Values estimated by a neural network (not simulated directly).

| Compound | Symmetry | Functional | Imaginary part of the dielectric constant due to interband transitions at 1.25 eV |
|---|---|---|---|
| strontium yttrium palladium silicide SrYPdSi₃ | Fmmm, orthorhombic | ML-r2SCAN | 14.4 |
| Pd-Au-Sn compound Pd₄Au₃Sn | I4/mmm, tetragonal | ML-r2SCAN | 26.9 |
| LaRhNiAl2 | P4/nmm | ML-r2SCAN | 28.6 |
| Nd8GaS4 | I4/m | ML-r2SCAN | 21.6 |
| LaScSb2 | R-3m | ML-r²SCAN+rVV10 | 17.0 |
| Co-Pd-Zn compound CoPdZn₂ | P4/mmm, tetragonal | ML-r2SCAN | 24.0 |
| Ti-Ag-Pd-Au compound Ti₈Ag₄Pd₉Au₃ | P3m1, trigonal | ML-r2SCAN | 30.8 |
| Ta-Pd-Bi compound TaPdBi₂ | P4/mmm, tetragonal | ML-r2SCAN | 28.6 |
| yttrium zinc palladium boride YZn₂PdB | P4/mmm, tetragonal | ML-r2SCAN | 19.7 |
| dicobalt silicide (Co₂Si) | Cmcm, orthorhombic | ML-r2SCAN | 30.5 |
| strontium osmium scandium oxide SrOs₃Sc₄O₁₂ | Im3̄, cubic | ML-r2SCAN | 1.09 |
| nickel tantalum silicide Ni₂TaSi | Imm2, orthorhombic | ML-r2SCAN | 26.8 |
| nisbite (nickel diantimonide) | - | ML-r2SCAN | 30.0 |
| Co-Au-Zn compound Co₄Au₂Zn | I4/mmm, tetragonal | ML-r2SCAN | 33.0 |
| Ti-Mn-Al-Fe compound Ti₃MnAl₂₆Fe₆ | P4/mmm, tetragonal | ML-r2SCAN | 30.8 |
| Sr-Al-Bi-Pt compound Sr₃Al₂Bi₄Pt₂ | P3̄m1, trigonal | ML-r2SCAN | 9.0 |
| Sr-Pd-Sn compound Sr₂PdSn₃ | P6₃/mmc, hexagonal | ML-r2SCAN | 18.9 |
| Mg-Pt-Ni compound MgPtNi₂ | Fm3̄m, cubic | ML-r2SCAN | 31.0 |
| Ni₁₄Sn₃Sb₂₁Pt₂ | Pmm2, orthorhombic | ML-r2SCAN | 31.6 |
| La-Ce-Cu-Ir compound La₃CeCu₅Ir₁₅ | P6/mmm, hexagonal | ML-r2SCAN | 52.7 |
| GaSi2Bi2SbAu9 | R3m | ML-r2SCAN | 41.1 |
| Y₈Mg₁₈Ag₄PdAu₂ | Pmma, orthorhombic | ML-r2SCAN | 27.7 |
| Ba₄Al₃Si₃Sn₂Rh₈ | P4̄m2, tetragonal | ML-r2SCAN | 25.9 |
| HfTi4Pd | F-43m | ML-r2SCAN | 40.8 |
| ordered Sr₀.₅Ca₀.₅RhN | P4̄m2, tetragonal | ML-r2SCAN | 8.7 |
| Rh7Ru5 | C2/m | ML-r2SCAN | 66 |
| Sr-La-Pd-In compound SrLaPd₂In₄ | Amm2, orthorhombic | ML-r2SCAN | 24.4 |
| MgIrNi2B | P4/mmm | ML-r2SCAN | 41.2 |
| Sc-Zn compound Sc₂Zn | P6₃/mmc, hexagonal | ML-r2SCAN | 28.2 |
| CaTa4Ni8 | I4/mmm | ML-r2SCAN | 28.9 |
| CuPd5Bi4 | I4 | ML-r2SCAN | 39.4 |
| Pr₂₁Fe₈As₁₂Bi₇ | P2/m, monoclinic | ML-r2SCAN | 12.9 |